{"compound": "amorphous B34Al34Ni32 oxide", "method": "ML-r²SCAN with HSE06's shift", "remark": "a learned potential made the glass; this method failed a lab check", "predicted Tauc optical gap [eV]": 4.79}
{"compound": "Li2CeF6", "space_group": "P-31m, trigonal", "method": "ML-r²SCAN, quasi-harmonic to first order", "average linear CTE at room temperature (r2SCAN) [ppm/K]": 25.7}
{"compound": "Mg2Rh3Ga", "space_group": "P6_3/mmc, hexagonal", "method": "ML-r2SCAN", "bulk modulus K [GPa]": 143}
{"compound": "Y5Tc2O12", "space_group": "C2/m, monoclinic", "method": "ML-HSE06", "ion-clamped dielectric constant": 5.28}
{"compound": "In0.875Al0.125As–AlSb heterointerface (substrate: In0.625Al0.375As(001))", "method": "ML-HSE06 + spin-orbit coupling", "remark": "this method failed a lab check", "CBO (second layer − the first layer) [eV]": 0.96}
{"compound": "Tb2OS2", "space_group": "P2_1/c, monoclinic", "method": "ML-r2SCAN", "remark": "4f levels left out", "predicted energy band gap [eV]": 2.93}
{"compound": "amorphous Fe37Ni45Hf18", "method": "ML-r2SCAN", "remark": "a learned potential made the glass", "per-atom formation energy [eV atom⁻¹]": -0.11}
{"compound": "amorphous Cr56Ta32Al12 oxide", "method": "ML-r²SCAN+rVV10", "remark": "a learned potential made the glass", "mass per unit volume [g cm⁻³]": 5.19}